# ML estimates for possibly hypothetical materials

## monoclinic Lu2MnCuF13 (P2)
ML-HSE06 results
predicted bandgap energy: 2.94 eV

## monoclinic K8Cu4Te4S3 (P21)
ML-HSE06 results
predicted bandgap energy: 1.76 eV

## MgAl2SiP4 (P21)
ML-HSE06 results
predicted bandgap energy: 2.36 eV

## triclinic C14H12MgN2O8S2 (P-1)
ML-HSE06 results
predicted bandgap energy: 3.70 eV

## cubic Ba3TlC (Pm-3m)
ML-HSE06 results
predicted bandgap energy: 0.00 eV

## triclinic Ba13BeAl12O32 (P1)
an ML model of an optimally tuned hybrid with spin-orbit coupling results
predicted bandgap energy: 6.14 eV

## orthorhombic In3La2Al4As9 (Imm2)
ML-HSE06 results
predicted bandgap energy: 0.96 eV

## rhombohedral AgHoS2 (R-3m)
an ML model of an optimally tuned hybrid results
remark: 4f levels left out
predicted bandgap energy: 3.29 eV

## YHfF7 (P21)
ML-HSE06 results
predicted bandgap energy: 9.27 eV

## Ba4Te4As4PbAu2 (Pbca)
ML-HSE06 results
predicted bandgap energy: 0.87 eV

## triclinic KSr4GdYAl(BO3)6 (P1)
ML-HSE06 results
predicted bandgap energy: 6.43 eV

## monoclinic Be3Al2Te6 (Cm)
ML-HSE06 results
predicted bandgap energy: 2.16 eV

## tetragonal KV3Ag2O9 (I-4)
ML-HSE06 results
predicted bandgap energy: 3.39 eV

## rhombohedral Zr4GeTe5 (R-3m)
ML-HSE06 results
predicted bandgap energy: 0.00 eV

## tetragonal KMn3In3Ag2Cl18 (I-4m2)
ML-HSE06 results
predicted bandgap energy: 3.34 eV

## rhombohedral AgPSe2 (R-3m)
ML-HSE06 results
predicted bandgap energy: 0.05 eV

## monoclinic PdZrSe2 (P21/c)
ML-HSE06+D3 results
predicted bandgap energy: 0.65 eV

## monoclinic ZnPdO3 (C2/m)
an ML model of an optimally tuned hybrid with spin-orbit coupling results
predicted bandgap energy: 2.43 eV

## monoclinic ZrSn2O6 (C2/m)
ML-HSE06 results
predicted bandgap energy: 4.20 eV

## monoclinic CaH3SBr3 (Cm)
ML-HSE06 results
predicted bandgap energy: 5.61 eV

## monoclinic Al2TeO6 (P21/c)
ML-HSE06 results
predicted bandgap energy: 4.89 eV

## tetragonal Ag4SiTe5 (I4)
ML-HSE06 results
predicted bandgap energy: 0.00 eV

## Y4RuMo5O24 (P1)
ML-HSE06 results
predicted bandgap energy: 2.51 eV

## rhombohedral RaZrSc3F15 (R-3)
ML-HSE06 results
predicted bandgap energy: 8.61 eV

## orthorhombic ordered BeIn0.5Ga0.5MoN3 (Pna21)
ML-DD-r2SCANH with spin-orbit coupling results
predicted bandgap energy: 1.57 eV

## tetragonal LiBePS4 (I-4)
ML-HSE06 results
predicted bandgap energy: 3.74 eV

## Ag2ScAlSe4 (I-4)
ML-HSE06 results
predicted bandgap energy: 2.66 eV

## tetragonal Ga2SiTe (I-42d)
ML-HSE06 results
predicted bandgap energy: 1.42 eV

## Si2V6O19 (I4/m)
ML-HSE06 results
predicted bandgap energy: 2.51 eV

## Ca2Y6CoAu2 (R-3m)
ML-HSE06 results
predicted bandgap energy: 0.00 eV

## Mg3Zn4SeS6 (P-43m)
ML-HSEsol results
predicted bandgap energy: 3.52 eV

## rhombohedral Sr4Dy8P9Se3 (R3m)
ML-HSE06 results
remark: 4f levels left out
predicted bandgap energy: 0.00 eV